Estimates for ideal, clean interfaces

compound; theory; remark; result
Pd₁₃Te₃ (111) with a tantalum (111) overlayer; surrogate r²SCAN+rVV10; -; work of interfacial separation 5.64 J m-2
aluminum (110) with a dicobalt silicide (001) overlayer; surrogate r²SCAN+rVV10; -; work of interfacial separation 3.59 J m-2
lanthanum (001) bonded to magnesium diboride (10−11); surrogate r²SCAN+rVV10; this method has passed no lab check, and failed one on pairs that react; work of separation (WoS) 2.34 J m-2
Pm-3m SrHg(100) on Fd-3m ZnAl2O4(110); surrogate r²SCAN+rVV10; this method failed a lab check: work of separation; work of interfacial separation 1.45 J m-2
barium zirconate (110) with an AlInAs₂ (112) [zincblende (110)] overlayer; surrogate r²SCAN+rVV10; -; work of interfacial separation 1.41 J m-2
lanthanum antimonide (100) with a rhenium (10-10) overlayer; surrogate r²SCAN+rVV10; -; work of interfacial separation 2.62 J m-2
Pm-3n Nb3Sn(110) on R-3m RbNdO2(10-14); surrogate r²SCAN+rVV10; this method failed a lab check: work of separation; work of interfacial separation 1.36 J m-2
tantalum nitride (10-11) (P-62m) with a tantalum diboride (10-11) overlayer; surrogate r²SCAN+rVV10; -; work of interfacial separation 2.96 J m-2
ThRh₃ (110) with a sodium (100) overlayer; surrogate r²SCAN+rVV10; -; work of interfacial separation 1.64 J m-2
strontium (001) bonded to O-terminated PdCoO₂ (0001); surrogate r²SCAN+rVV10; this method has passed no lab check, and failed one on pairs that react; work of separation (WoS) 4.45 J m-2
zirconium diboride (11-20) with a copper diselenide (001) overlayer; surrogate r²SCAN+rVV10; -; work of interfacial separation 2.66 J m-2
niobium triselenide (001) with an indium (001) overlayer; surrogate r²SCAN+rVV10; -; work of interfacial separation 0.63 J m-2
scandium monosulfide (100) with a nickel(II) sulfide (11-20) overlayer; surrogate r²SCAN+rVV10; -; work of interfacial separation 1.59 J m-2
R-3m HgIn(01-12) on Fm-3m TaC(100); surrogate r²SCAN+rVV10; -; work of interfacial separation 1.1 J m-2
Fm-3m La(100) on P-6m2 MoP(10-10); surrogate r²SCAN+rVV10; -; work of interfacial separation 3.58 J m-2
nickel nitride (10-11) with a ruthenium (10-10) overlayer; surrogate r²SCAN+rVV10; -; work of interfacial separation 5.11 J m-2
OsAs₂ (010) with an erbium antimonide (100) overlayer; surrogate r²SCAN+rVV10; this method failed a lab check: work of separation; work of interfacial separation 1.19 J m-2
Re(0001) on LaOBr(001) (matlockite structure); surrogate r²SCAN+rVV10; this method failed a lab check: a work of adhesion's change between two substrates; work of separation (WoS) 0.52 J m-2
IrGe₄ (10-11) with a BaPd (010) overlayer; surrogate r²SCAN+rVV10; -; work of interfacial separation 1.73 J m-2
magnesium silicide (110) with a beryllium oxide (10-10) overlayer; surrogate r²SCAN+rVV10; -; work of interfacial separation 1.31 J m-2
MgO₂H₂ (0001) with a diyttrium carbide (0001) overlayer; surrogate r²SCAN+rVV10; this method failed a lab check: work of separation; work of interfacial separation 0.51 J m-2
Li₂PdO₂ (011) with a vanadium diboride (10-12) overlayer; surrogate r²SCAN+rVV10; this method failed a lab check: work of separation; work of interfacial separation 2.07 J m-2
MnGa (001) with a rhodium monotelluride (10-10) overlayer; surrogate r²SCAN+rVV10; -; work of interfacial separation 2.76 J m-2
HgIn (01-12) with a zirconium monogermanide (001) overlayer; surrogate r²SCAN+rVV10; -; work of interfacial separation 1.47 J m-2